Li5Mg10Al6Si3 (No. 193); ML-r²SCAN; volume-normalised absorption cross-section of a small spherical particle in water over 700–1350 nm: 3.16 μm²/μm³
SrPtS (No. 8); ML-r2SCAN+rVV10; volume-normalised absorption cross-section of a small spherical particle in water over 700–1350 nm: 3.78 μm²/μm³